These calculated values have been blurred a little, so none is exact.

Here the ΔE_seg (bulk reference) for the Ga_Ge defect at film site 7 of Ge/a-Ti0.50Ge0.50 interface sample 1 (coordination environment: 7 Ti, 1 Ge) is given by approximate r2SCAN (VASP, relaxed) as 0.06 eV.
The predicted ΔE_seg (bulk reference) for the Sb-doped a-Ti0.50Si0.50/Si contact (sample 10, dopant on Si site 2 in plane 2, with 4 Si neighbors), using approximate r2SCAN (VASP, relaxed, force limit: 0.01, spin orbit: False), is about -0.7 eV.
Method: approximate HSE06 (Ansatz, unrelaxed, k points: 2); property: ΔE_seg (bulk reference); structure: phosphorus replacing silicon at site 3 (surrounded by 4 Co and 2 Si) in atomic plane 1 of sample 1 of an amorphous Co0.50Si0.50 contact on silicon; value: about -0.94 eV.
The ΔE_seg (bulk reference) obtained with approximate HSE06+SOC for P for Si in plane 2 (site 4, with 3 Ti and 3 Si as neighbours) at a contact of amorphous Ti0.50Si0.50 on Si, sample 17 is about -0.88 eV.
Next is P for Si in the film (site 1, with 2 Ti and 4 Si as neighbours) at a contact of amorphous Ti0.50Si0.50 on Si, sample 6, where approximate r2SCAN (Ansatz, on VASP's structure) puts the ΔE_seg (bulk reference) at about -0.7 eV.
Applied to gallium replacing silicon at site 2 (surrounded by 3 Co and 4 Si) in atomic plane 1 of sample 1 of an amorphous Co0.50Si0.50 contact on silicon, approximate r2SCAN (VASP, relaxed, k points: 4) gives the ΔE_seg (bulk reference) as about -0.61 eV.
With the approximate r2SCAN (VASP, relaxed) functional, the ΔE_seg (bulk reference) for the Ga-doped a-Ti0.50Si0.50/Si contact (sample 3, dopant on Si site 1 in plane 4, with 4 Si neighbors) works out to -0.6 eV.
The approximate r2SCAN (VASP, relaxed, k points: 4) functional places the ΔE_seg (bulk reference) for P for Si in plane 4 (site 1, with 4 Si as neighbours) at a contact of amorphous Ti0.33Si0.67 on Si, sample 3 at -0.5 eV.
In the case of the B-doped a-Ti0.50Si0.50/Si contact (sample 26, dopant on Si site 1 in plane 5, with 4 Si neighbors), the ΔE_seg (bulk reference) from approximate r2SCAN (VASP, relaxed) is -0.95 eV.
Going by approximate HSE06+SOC, the ΔE_seg (bulk reference) for the In_Si defect at film site 1 of Si/a-Mo0.33Si0.67 interface sample 3 (coordination environment: 2 Mo, 2 Si) should be -2.36 eV.
Modelling the C-doped a-Ni0.50Ge0.50/Ge contact (sample 1, dopant on Ge site 1 in plane 3, with 4 Ge neighbors) with approximate r2SCAN (VASP, relaxed), one finds that the ΔE_seg (bulk reference) is -0.3 eV.
For Ga for Ge in plane 5 (site 3, with 1 Ge and 3 Si as neighbours) at a contact of amorphous Ti0.50(Si,Ge)0.50 on Si0.5Ge0.5, sample 4, the ΔE_seg (bulk reference) expected from approximate r2SCAN (VASP, relaxed, k points: 6) is -0.30 eV.
As for the In-doped a-Pt0.50Si0.50/Si contact (sample 4, dopant on Si site 1 in plane 4, with 4 Si neighbors), the ΔE_seg (bulk reference) with approximate r2SCAN (VASP, relaxed, spin orbit: False) comes out at -0.18 eV.
Checked the approximate r2SCAN (Ansatz, unrelaxed) ΔE_seg (bulk reference) for the As_Si defect with 2 Ti and 4 Si in its coordination shell at site 7 in plane 2 of the Si/a-Ti0.50Si0.50 junction (wide sample 1) and got about -0.37 eV.
